Surrogate-model predictions for possibly hypothetical materials (not calculations).

When cubic NiK2H6 (space group Fm-3m, No. 225) is calculated with ML-hybrid DFT (HSE06), the ε_inf is 2.67.